compound	space group	system	functional	remark	result
RaSi7N10	Pc	O_N defect, at the allowed chemical potentials that minimize its formation energy	ML-r2SCAN with HSE06 band edges	further charges may be stable	defect formation enthalpy with the Fermi energy at midgap 0.4 eV
Mo2RhB2	Immm	(110) surface plane	ML-r²SCAN	-	surface formation energy 3.0 J/m2